Estimated by a model fitted to DFT

Sc2O3 (Ia-3), Se migration by the vacancy mechanism, bixbyite, on O's site, paired with a vacancy of O, charge +2; ML-r2SCAN; long-range migration barrier 2.14 eV
BAs (F-43m), Lu migration by the vacancy mechanism, zinc-blende, on B's site, paired with a vacancy of B, charge -1; ML-HSE06; migration barrier 4.09 eV
SiC (P63mc), Co migration by the interstitial mechanism, 4H, charge -1; ML-HSE06; migration barrier 1.83 eV
tetragonal SrTiO3, As interstitial with charge +3; ML-predicted r2SCAN; rate-limiting migration barrier 1.11 eV